None of the values below was calculated or measured; each is a machine-learned estimate of what the named method would yield. Some random noise has been added.

In this work, the bulk-to-interface segregation energy for one arsenic atom in place of a host Si atom at the boundary between Si(001) and a film of a-Y$_{0.6}$B$_{0.4}$O$_{1.5}$ (remark: an idealized interface; a learned potential made the glass) at the ML-DFT (r2SCAN) level is -0.71 eV.
Here the interfacial segregation energy (energy at the preferred interface site, taking the semiconductor interior as zero) for a single hydrogen interstitial in the interfacial region of Ca/Ge(001) (remark: an idealized interface) is given by ML-DFT (r2SCAN) as -0.72 eV.
In this work, the full dissociation energy (cost of separating the cluster into a vacancy and individual dopants, all neutral) for a complex of one vacancy and two Sn and two In on adjoining lattice sites in Si at the ML-hybrid DFT (HSE06) level is about 5.3 eV.
The short answer is that the ML-hybrid DFT (HSE06) pairing energy for neutral defects (positive = bound) for a Ti_Si-Zn_i pair in diamond cubic silicon is 2.96 eV.
If you need the work of separation (relaxed, with the impurity staying on whichever surface gives the lower energy) for the TiN(001)/NaCl(001) (rock salt type) stack with hydrogen at a coverage of 1/4 ML between the layers (remark: this method failed a lab check: a work of adhesion's change between two substrates), ML-r²SCAN+rVV10 gives 0.3 J m⁻².
The predicted overall binding energy for a vacancy whose nearest neighbours include three N and one Te in Si (elemental silicon) (remark: all defects neutral), using ML-hybrid DFT (HSE06), is 10.9 eV.
[ML-DFT (r2SCAN)] The work of separation (relaxed, with the impurity staying on whichever surface gives the lower energy) for an overlayer of Sn(100) on ZrO$_2$(110) (polar orthorhombic hafnia structure) with nitrogen at a coverage of 1/3 ML at the buried interface (remark: not checked against measurements) is 1.1 J m⁻².
Turning to the Bᵢ-Pdᵢ complex in cuprite red copper oxide, the ML-hybrid DFT (HSE06) association energy (positive means attraction) for neutral defects amounts to 3.1 eV.
For Cd(0001)/BaWO$_4$(001) (scheelite type) with 1.3e15 fluorine atoms per square centimetre between film and substrate (remark: not checked against measurements), the relaxed adhesion energy (work per area to split the interface, minimized over which surface keeps the impurity) expected from ML-DFT (r2SCAN) is 0.58 J m⁻².
The value we adopt for the ML-hybrid DFT (HSE06) Eb (isolated defects minus complex) for neutral defects of Bi on Si's site next to interstitial Au in diamond cubic Si (Fd-3m) is 0.75 eV.
For a monovacancy with one In and three Ga substituted in its first shell in diamond-cubic germanium (Fd-3m, No. 227), ML-hybrid DFT (HSE06) gives the total binding energy (neutral cluster relative to all its separate neutral parts, positive if bound) as 3.01 eV.
